# ML estimates for real and hypothetical materials

RhSr₃Ba₃As₂ [P6̄2m], (112̄0)-oriented surface by ML-RPBE → nitrogen adsorption energy calculated with the RPBE functional -0.5 eV
Sc₁₄Si₇Hg₂Te₈ [P4/m], (101)-oriented surface by an ML model of the study of adsorption in HSE06+D4 (starting from r2SCAN's structures) → oxygen adsorption energy E_ads at the HSE06-D4 level -1.8 eV
Zn₂Ni₃Zr [P3̄m1], (112̄0)-oriented surface by an ML model of the study of adsorption in HSE06 (starting from r2SCAN's structures) → Ead of S using HSE06 -2.7 eV
AgGe₅ [Cm], (201̄)-oriented surface by ML-r2SCAN meta-GGA → r2SCAN Ead(OOH) 3.1 eV
Pt₅RbGe₂ [P4/mmm], (110)-oriented surface by ML-r2SCAN meta-GGA → r2SCAN Ead(CO) -1.9 eV
TaTl₂KS₄ [Pmn2₁], (010)-oriented surface by ML-r2SCAN meta-GGA → r2SCAN Ead(NH₃) -0.6 eV
Pd₅Cu₁₀Fe₂Se [C2/m], (133̄)-oriented surface by an ML model of the study of adsorption in HSE06 (starting from r2SCAN's structures) → Ead of H using HSE06 -0.5 eV
NbInO₄ [C2/m], (001)-oriented surface by an ML model of the study of adsorption in HSE06 (starting from r2SCAN's structures) → ΔE_ads(OH) at the HSE06 level 2.2 eV
ZnCo₃Fe₂ [P3̄m1], (101̄4)-oriented surface by ML-r2SCAN meta-GGA → r2SCAN Ead(H₂O) -0.5 eV
La₂CP [P1], (011)-oriented surface by ML-RPBE → hydrogen adsorption energy calculated with the RPBE functional -0.5 eV
RhNi₆Os₃ [P2₁/m], (113)-oriented surface by an ML model of the study of adsorption in HSE06 (starting from r2SCAN's structures) → Ead of H using HSE06 -0.8 eV
InHg₂Au₂Pd₉Sb₂ [Cmmm], (111)-oriented surface by an ML model of the study of adsorption in HSE06+D4 (starting from r2SCAN+rVV10's structures) → sulfur adsorption energy E_ads at the HSE06-D4 level -1.0 eV
TiMgK₂O₄ [P1], (111̄)-oriented surface by ML-r2SCAN meta-GGA → energy of hydrogen adsorption with the regularized-restored SCAN (r²SCAN) functional 0.4 eV
ordered LaBeGe₀.₅Si₀.₅ [Imm2], (100)-oriented surface by an ML model of the study of adsorption in HSE06 (starting from r2SCAN's structures) → Ead of S using HSE06 -3.2 eV
Al₂GeTe [I4̄2d], (110)-oriented surface by an ML model of the study of adsorption in HSE06+D4 (starting from r2SCAN's structures) → fluorine adsorption energy E_ads at the HSE06-D4 level -1.4 eV
Ni2Pt [Cmcm], (131) surface by ML-r2SCAN meta-GGA → r2SCAN Ead(H₂O) -0.6 eV